Machine-learning estimates, not calculations

{"formula": "Cu2O", "sg": "Pn-3m", "case": "Si on interstitial sites [+4], cuprite", "xc": "ML-estimated r2SCAN", "energy barrier for diffusion (excluding formation) [eV]": 1.19}
{"formula": "ZnTe", "sg": "F-43m", "case": "La in interstitial configuration in charge state +1, zinc-blende", "xc": "estimated r2SCAN", "energy barrier for diffusion (excluding formation) [eV]": 1.14}
{"formula": "Si", "case": "diffusing Fe interstitials [+2], diamond-cubic", "xc": "ML-predicted r2SCAN", "diffusion barrier [eV]": 0.72}
{"formula": "4H-SiC", "case": "diffusing S interstitials [-2]", "xc": "ML-predicted r2SCAN", "rate-limiting migration barrier [eV]": 1.55}
{"formula": "GaSb", "sg": "F-43m", "case": "Hf substituting Ga and migrating via a Ga vacancy in charge state +1, zinc-blende", "xc": "ML-HSE06", "rate-limiting migration barrier [eV]": 1.99}
{"formula": "AlAs", "sg": "F-43m", "case": "diffusing W interstitials in charge state +2, zinc-blende", "xc": "surrogate r2SCAN", "activation energy for migration [eV]": 1.3}
{"formula": "CdTe", "sg": "F-43m", "case": "N migration by the interstitial mechanism, zinc-blende, charge 0", "xc": "ML-r2SCAN", "long-range migration barrier [eV]": 0.78}
{"formula": "MgO", "sg": "Fm-3m", "case": "Cl migration by the interstitial mechanism, rock-salt, charge +3", "xc": "ML-r2SCAN", "kinetic barrier to long-range diffusion [eV]": 1.68}
{"formula": "ZrO2", "case": "Sr on the Zr site paired with a Zr vacancy [-6], tetragonal", "xc": "surrogate r2SCAN", "migration barrier [eV]": 3.09}
{"formula": "SiGe", "sg": "F-43m", "case": "interstitial chromium diffusion, ordered zinc-blende, charge -1", "xc": "ML-estimated HSE06", "kinetic barrier to long-range diffusion [eV]": 0.76}
{"formula": "SnO", "sg": "P4/nmm", "case": "Te on O moving with a neighbouring V_O carrying total charge +2, tetragonal", "xc": "ML-r2SCAN", "migration barrier [eV]": 1.89}
{"formula": "La2O3", "sg": "P-3m1", "case": "Cu in interstitial configuration with charge 0, hexagonal", "xc": "ML-HSE06", "diffusion barrier [eV]": 0.63}
{"formula": "CoSi2", "case": "H_Co-V_Co pair, fluorite-type", "xc": "ML-predicted r2SCAN", "diffusion barrier [eV]": 2.45}
{"formula": "Y2O3", "case": "+2 state of Si_i, bixbyite", "xc": "surrogate r2SCAN", "rate-limiting migration barrier [eV]": 1.64}
{"formula": "HfO2", "sg": "P21/c", "case": "vacancy-mediated C diffusion, monoclinic, on O's site, paired with a vacancy of O, charge -2", "xc": "ML-predicted r2SCAN", "migration enthalpy [eV]": 3.25}
{"formula": "Al2O3", "sg": "R-3c", "case": "Te_int(+2), corundum", "xc": "ML-r2SCAN", "kinetic barrier to long-range diffusion [eV]": 2.37}
{"formula": "ZnSe", "case": "mobile interstitial Pd [+2], zinc-blende", "xc": "ML-estimated r2SCAN", "hopping barrier for long-range diffusion [eV]": 0.65}
{"formula": "zinc-blende BAs", "case": "Zr_B with a neighbouring V_B carrying total charge -4", "xc": "ML-estimated r2SCAN", "migration barrier [eV]": 3.71}
{"formula": "wurtzite AlN", "case": "Ti interstitial in the +4 charge state", "xc": "ML-predicted r2SCAN", "activation energy for migration [eV]": 2.23}
{"formula": "Ga2O3", "sg": "C2/m", "case": "Cr interstitial, q = +2, β-phase", "xc": "surrogate r2SCAN", "rate-limiting migration barrier [eV]": 0.53}
{"formula": "bixbyite Sc2O3", "case": "Mo interstitial, q = +4", "xc": "ML-estimated HSE06", "migration barrier [eV]": 2.2}
{"formula": "orthorhombic NiSi", "case": "vacancy-mediated Ba_Si (V_Si partner)", "xc": "ML-predicted r2SCAN", "migration energy [eV]": 2.27}
{"formula": "ZnO", "sg": "P63mc", "case": "vacancy-mediated iron diffusion, wurtzite, on Zn's site, paired with a vacancy of Zn, charge -3", "xc": "ML-r2SCAN", "rate-limiting migration barrier [eV]": 1.02}
{"formula": "SnO2", "sg": "P42/mnm", "case": "interstitial Y atoms [+3], rutile", "xc": "ML-r2SCAN", "energy barrier for diffusion (excluding formation) [eV]": 0.67}
{"formula": "GaN", "case": "interstitial Zr atom in charge state +4, wurtzite", "xc": "ML-estimated r2SCAN", "migration barrier [eV]": 1.7}
{"formula": "ZnS", "sg": "F-43m", "case": "0 state of interstitially diffusing Si, zinc-blende", "xc": "surrogate HSE06", "migration barrier [eV]": 0.82}
{"formula": "rhombohedral LiTaO3", "case": "Si interstitial [-2]", "xc": "ML-predicted HSE06", "migration barrier [eV]": 1}
{"formula": "bixbyite In2O3", "case": "interstitial Ta in charge state +1", "xc": "estimated r2SCAN", "migration enthalpy [eV]": 1.73}
{"formula": "Ge", "sg": "Fd-3m", "case": "Cr migration by the interstitial mechanism, diamond-cubic, charge +2", "xc": "ML-estimated r2SCAN", "migration barrier [eV]": 0.58}
{"formula": "TiO2", "sg": "P42/mnm", "case": "Ru migration by the interstitial mechanism, rutile, charge +1", "xc": "surrogate r2SCAN", "migration barrier [eV]": 1.78}
{"formula": "TiN", "case": "Lu_Ti–V_Ti complex, rock-salt", "xc": "ML-r2SCAN", "migration energy [eV]": 4.39}
{"formula": "Y3Al5O12", "case": "interstitial Mo carrying total charge 0, garnet", "xc": "ML-estimated HSE06", "migration barrier [eV]": 0.98}